In1 Li1 S3 Zn1 (Cm, No. 8); ML-r2SCAN+rVV10; effective mass of holes: 1.0 m0
barium metaniobate (P312, No. 149); ML-r2SCAN; effective mass of holes: 2.6 m0
Na2BiRuO6 (C2/c); ML-r2SCAN; effective mass of holes: 7 m0
ordered K₀.₅Na₀.₅I (P4/nmm, No. 129); ML-r2SCAN+rVV10; effective mass of holes: 2.0 m0